Rough figures, taken from calculations and perturbed at random

h-BN in P63/mmc, B on N's site next to a vacancy of N / approximate DFT-HSE06 / pairing energy (energy released on pairing) for (B_N–V_N)⁰ from B_N⁰ + V_N⁰: 2.03 eV